{"formula": "Ba6MnO2", "sg": "Cm", "xc": "ML-HSE", "predicted E_g [eV]": 0.0}
{"formula": "H20C12S2N5O2", "sg": "P3m1", "xc": "ML-HSE", "predicted E_g [eV]": 1.0}
{"formula": "C14H14Ta4O4Cd", "sg": "Cc", "xc": "ML-HSE", "predicted E_g [eV]": 3.2}
{"formula": "MgMnAu2O5", "sg": "R3m", "xc": "ML-HSE", "predicted E_g [eV]": 1.1}
{"formula": "HgGaAlTe4", "sg": "P63/mmc", "xc": "ML-HSE", "predicted E_g [eV]": 1.0}
{"formula": "Ge3Bi4", "sg": "R-3m", "xc": "ML-HSE", "predicted E_g [eV]": 0.0}
{"formula": "CuCr2AlO5F", "sg": "R3m", "xc": "ML-HSE06+D3", "predicted E_g [eV]": 2.8}
{"formula": "As30NbSe24S5", "sg": "C2", "xc": "ML-HSEsol", "predicted E_g [eV]": 1.1}
{"formula": "Sc2HfRu2", "sg": "R-3m", "xc": "ML-HSE", "predicted E_g [eV]": 0.0}
{"formula": "Ti6IrBi2", "sg": "P-62m", "xc": "ML-HSE", "predicted E_g [eV]": 0.0}
{"formula": "BaCuSi2BS7", "sg": "P31", "xc": "ML-HSE06+D3", "predicted E_g [eV]": 2.8}
{"formula": "C24F28O11S2", "sg": "C2", "xc": "ML-HSE", "predicted E_g [eV]": 5.0}
{"formula": "BaY4S6", "sg": "Cmcm", "xc": "ML-HSE", "predicted E_g [eV]": 0.0}
{"formula": "Na2HgSe", "sg": "Fm-3m", "xc": "ML-HSE", "predicted E_g [eV]": 1.4}
{"formula": "CsKLa2CoF10", "sg": "P4mm", "xc": "ML-HSE", "predicted E_g [eV]": 5.2}
{"formula": "Cs6V3H10I5", "sg": "P1", "xc": "ML-HSE", "predicted E_g [eV]": 2.9}
{"formula": "NaSiO(OH)3", "sg": "P213", "xc": "ML-HSE", "predicted E_g [eV]": 6.8}
{"formula": "Ba2PtB3", "sg": "P21/c", "xc": "ML-HSE", "predicted E_g [eV]": 0.0}
{"formula": "Ni2GeSi3", "sg": "Pmmn", "xc": "ML-HSE", "predicted E_g [eV]": 0.0}
{"formula": "Ca3CuNi4(SO4)8", "sg": "P-1", "xc": "ML-DD-RSH-CAM with spin-orbit coupling", "predicted E_g [eV]": 6.4}
{"formula": "NaYPaNb3Tl3Cl24", "sg": "P-1", "xc": "ML-HSE", "predicted E_g [eV]": 1.6}
{"formula": "Ba3YIn2O4", "sg": "R-3m", "xc": "ML-HSE", "predicted E_g [eV]": 0.0}
{"formula": "Li6MgHg8Al8P16", "sg": "P1", "xc": "an ML model of an optimally tuned hybrid with spin-orbit coupling", "predicted E_g [eV]": 2.0}
{"formula": "Sr3SnSe2S2", "sg": "Cm", "xc": "ML-G0W0 with spin-orbit coupling", "predicted E_g [eV]": 1.6}
{"formula": "CuV2O6", "sg": "Pbcn", "xc": "ML-HSE", "predicted E_g [eV]": 3.0}
{"formula": "SrAlBi3O6F2", "sg": "P21/c", "xc": "ML-HSE", "predicted E_g [eV]": 3.5}
{"formula": "Sn3Te4", "sg": "Cmmm", "xc": "ML-HSE", "predicted E_g [eV]": 0.0}
{"formula": "Ga24HfSi5O48", "sg": "P2/m", "xc": "ML-DD-RSH-CAM with spin-orbit coupling", "predicted E_g [eV]": 6.3}
{"formula": "Pb2CeFeO6", "sg": "R3", "xc": "ML-HSE", "predicted E_g [eV]": 1.6}
{"formula": "CaPr6Sc6Co6OsI15", "sg": "P4/mmm", "xc": "ML-HSE", "remark": "4f levels left out", "predicted E_g [eV]": 0.0}
{"formula": "Sn2AlTe3", "sg": "Cc", "xc": "ML-HSE", "predicted E_g [eV]": 0.0}
{"formula": "Ca15PoS14", "sg": "Immm", "xc": "an ML model of an optimally tuned hybrid with spin-orbit coupling", "predicted E_g [eV]": 2.8}